Machine-learning estimates, not calculations

At the estimated r2SCAN+rVV10 level, hexagonal Nb$_2$AlC(0001)/L12 HfIr$_3$(111) shows an ideal work of separation of 5.67 J/m^2. At the estimated r2SCAN+rVV10 level, P-62m Pt2Ge(11-21) on Pm-3m CuAu3(111) shows an ideal work of separation of 2.36 J/m^2. At the estimated r2SCAN+rVV10 level, CuPd(110) on Pt-ended PtCoO2(0001) (delafossite structure) (remark: this method has passed no lab check, and failed one on pairs that react) shows an ideal work of separation of 4.88 J/m^2. At the estimated r2SCAN+rVV10 level, Al(001) on CaMoO4(001) (scheelite structure) (remark: this method failed a lab check: a work of adhesion's change between two substrates) shows an ideal work of separation of 0.92 J/m^2. According to estimated r2SCAN+rVV10, fcc Cu(110)/orthorhombic Ta$_3$N$_5$(001) (remark: this method failed a lab check: work of separation) has an ideal work of separation of 2.32 J/m^2. At the estimated r2SCAN+rVV10 level, C2/m NbTe2(20-1) on I4/mmm WSi2(001) shows an ideal work of separation of 1.01 J/m^2. According to estimated r2SCAN+rVV10, trigonal Ta$_2$C(0001)/hexagonal Tb(0001) has an ideal work of separation of 3.37 J/m^2. At the estimated r2SCAN+rVV10 level, rhombohedral LiPb(01$\bar{1}$2)/α-Ta(100) shows an ideal work of separation of 2.1 J/m^2. At the estimated r2SCAN+rVV10 level, R-3m PdCoO2(0001) on Pm-3m FeCo(110) shows an ideal work of separation of 4.78 J/m^2. According to estimated r2SCAN+rVV10, zircon-type TaBO$_4$(100)/orthorhombic SrH$_2$(011) has an ideal work of separation of 1.56 J/m^2. At the estimated r2SCAN+rVV10 level, tetragonal ZnP$_2$(001)/cubic KBr(100) shows an ideal work of separation of 0.24 J/m^2. According to estimated r2SCAN+rVV10, cubic NbN(100)/orthorhombic Sr$_2$Ge(100) (remark: this method failed a lab check: work of separation) has an ideal work of separation of 0.79 J/m^2. According to estimated r2SCAN+rVV10, orthorhombic YGe$_3$(001)/face-centered cubic Ni(110) has an ideal work of separation of 3.46 J/m^2. According to estimated r2SCAN+rVV10, ilmenite-type CaSnO$_3$(10$\bar{1}$4)/cubic Cu$_3$NbSe$_4$(110) has an ideal work of separation of 1.03 J/m^2. At the estimated r2SCAN+rVV10 level, Li(110) on Nb-ended Nb2AlC(0001) (211 MAX structure) (remark: this method has passed no lab check, and failed one on pairs that react) shows an ideal work of separation of 2.4 J/m^2. According to estimated r2SCAN+rVV10, Pm-3m CoGa(110) on P4/mmm NbRu(111) has an ideal work of separation of 4.14 J/m^2.